Rough figures, taken from calculations and perturbed at random

Task: estimate the approximate HSE06 result for the B_Si-O_N pair in orthorhombic Si2N2O.
Answer: binding energy (Fermi level at the valence band's top) 0.77 eV

Q: What does approximate HSE06 give for an extra N atom between lattice sites paired with the As-on-Si substitution at nearest-neighbour distance in diamond cubic Si (space group Fd-3m)?
A: The binding energy (positive if they attract) (between neutral defects) is 1.09 eV.

Q: What does approximate HSE06 give for a missing aluminum atom beside a Mg_Al substitution in wurtzite AlN (remark: Mg_Al–v_Al can rearrange into a lower defect; v_Al can rearrange into a lower defect)?
A: The binding energy (positive if they attract) (Mg_Al(-1) + v_Al(0) → Mg_Al–v_Al(-1)) is 0.32 eV.

Q: What does approximate HSE06 give for lanthanum substituting for hafnium paired with tantalum on the hafnium site in HfZrO4 (space group Pc) (an ordered alloy)?
A: The association energy for La_Hf(-1) + Ta_Hf(+1) → La_Hf–Ta_Hf(0) is 0.45 eV.

Q: What does approximate HSE06 give for the B_Ga-V_As pair in zinc-blende GaAs (remark: B_Ga–v_As can rearrange into a lower defect; v_As can rearrange into a lower defect)?
A: The complex binding energy, B_Ga(0) + v_As(+1) → B_Ga–v_As(+1) is -0.18 eV.

Task: estimate the approximate HSE06 result for the Si_La-V_O pair in hexagonal La2O3.
Answer: binding energy of the pair in charge state +1 0.48 eV

Task: estimate the approximate HSE06 result for Si at a site normally held by Al paired with N on the O sublattice at nearest-neighbour distance in α-Al2O3.
Answer: binding energy with pair and constituents neutral 5.56 eV

Task: estimate the approximate HSE06 result for a H_i interstitial beside a Ga_Cd substitution in zinc-blende CdTe.
Answer: energy released by the reaction Ga_Cd(+1) + H_i(-1) → Ga_Cd–H_i(0) 0.75 eV

Task: estimate the approximate HSE06 result for one F atom in place of a host N atom and the F interstitial on neighbouring sites in wurtzite GaN (space group P63mc) (remark: F_i can rearrange into a lower defect).
Answer: binding energy (attraction positive) for F_N(+2) + F_i(-1) → F_N–F_i(+1) 3.04 eV

Q: What does approximate HSE06 give for a nearest-neighbor pair of Y in place of one Hf atom and substitutional Lu on the Hf sublattice in monoclinic HfO2 (space group P21/c) (remark: the host may rearrange around Lu_Hf–Y_Hf(+1); the host may rearrange around Y_Hf(+1))?
A: The charge-conserving binding energy for Lu_Hf(0) + Y_Hf(+1) → Lu_Hf–Y_Hf(+1) is 1.34 eV.

Task: estimate the approximate HSE06 result for a Hf atom occupying an In site paired with N replacing an O atom in bixbyite In2O3 (space group Ia-3).
Answer: charge-neutral pair binding energy 1.22 eV

Task: estimate the approximate HSE06 result for a V_Ge vacancy paired with a H_i interstitial in Ge-I.
Answer: association energy for v_Ge(-1) + H_i(-1) → v_Ge–H_i(-2) 2.02 eV

Task: estimate the approximate HSE06 result for the O_S-O_S pair in molybdenite (MoS2) (space group P63/mmc).
Answer: neutral complex dissociation energy 0.39 eV

Task: estimate the approximate HSE06 result for one C atom in place of a host O atom in the first coordination shell of Ge occupying one Si site in α-quartz SiO2 (remark: C_O–Ge_Si can rearrange into a lower defect).
Answer: fixed-charge binding energy (q = 0) 0.36 eV

Q: What does approximate HSE06 give for a complex of Al at a Ga site and a F atom at an interstitial site in InGaZnO4 (space group P2/m) (an ordered alloy) (remark: Al_Ga–F_i can rearrange into a lower defect; F_i can rearrange into a lower defect)?
A: The charge-conserving binding energy for Al_Ga(0) + F_i(0) → Al_Ga–F_i(0) is 0.12 eV.

Task: estimate the approximate HSE06 result for interstitial O next to interstitial O in β-Ga2O3.
Answer: pair binding energy (O_i(0) + O_i(0) → O_i–O_i(0)) 0.01 eV

Task: estimate the approximate HSE06 result for the nearest-neighbour configuration of the Cl_C substitutional defect and As substituting for Si in 4H-SiC.
Answer: binding energy of the 0 complex 1.13 eV

Task: estimate the approximate HSE06 result for Hf occupying one Al site with one Hf atom in place of a host Al atom as its nearest neighbour in rhombohedral LaAlO3 (remark: the host may rearrange around Hf_Al–Hf_Al(0)).
Answer: binding energy at E_F = the conduction band's bottom 0.79 eV

Q: What does approximate HSE06 give for a complex of the Ca monovacancy and interstitial H at nearest-neighbour separation in fluorite CaF2 (remark: v_Ca–H_i(-3) may not be converged)?
A: The complex binding energy with E_F at the conduction band's bottom is -0.9 eV.

Task: estimate the approximate HSE06 result for a nearest-neighbor pair of a Si_Zr substitution and Hf in place of one Zr atom in monoclinic ZrO2.
Answer: reaction energy gain for Hf_Zr(0) + Si_Zr(0) → Hf_Zr–Si_Zr(0) 0.19 eV

Q: What does approximate HSE06 give for a single B atom replacing Si next to a single O interstitial in β-Si3N4 (remark: B_Si–O_i can rearrange into a lower defect)?
A: The binding energy (positive if they attract) (B_Si(-1) + O_i(0) → B_Si–O_i(-1)) is 0.72 eV.

Q: What does approximate HSE06 give for the Al_Zn-H_i pair in zinc-blende ZnS?
A: The binding energy with pair and constituents neutral is 2.9 eV.

Task: estimate the approximate HSE06 result for the 1NN complex of a vacancy on the O sublattice with the F-on-O substitution in rock-salt MgO.
Answer: pair binding energy (F_O(+1) + v_O(+1) → F_O–v_O(+2)) 0.02 eV

Task: estimate the approximate HSE06 result for the Al_Sn-Sb_Sn pair in rutile SnO2 (space group P42/mnm).
Answer: binding energy when E_F lies at the valence band's top -0.18 eV